Predictions of a model fitted to DFT for known or invented materials (not calculations).

compound, space group, case, method, result
Pd3Al2Sb, Cmcm, (010) face, an ML model of the study of adsorption in HSE06 (starting from r²SCAN's structures), ΔE_ads(CO) at the HSE06 level -0.44 eV
Cu3Bi2TeO6, C2/m, (20-1) face, an ML model of the study of adsorption in HSE06+D4 (starting from r²SCAN's structures), HSE06-D4 adsorption energy of H2O -0.70 eV
NP-LaPdSn, -, (101) face, ML-r2SCAN meta-GGA, *OOH adsorption energy ΔE from r2SCAN 1.83 eV
ZnSnO3, R-3, (21-34) surface, ML-RPBE, adsorption energy of atomic hydrogen at the GGA-RPBE level -0.42 eV
MnPtSi, Pnma, (121) face, an ML model of the study of adsorption in HSE06+D4 (starting from r²SCAN's structures), S adsorption energy (HSE06+D4) -1.63 eV
YFe5Ga7, Imm2, (001) surface, an ML model of the study of adsorption in HSE06+D4 (starting from r²SCAN's structures), HSE06-D4 adsorption energy of H2O -0.82 eV
Pd3In, Pm-3m, (111) face, ML-r2SCAN meta-GGA, E_ads(O) from r2SCAN 1.39 eV
Hf4Ge4H, R3m, (11-20) face, ML-RPBE, adsorption energy of atomic nitrogen at the GGA-RPBE level -1.36 eV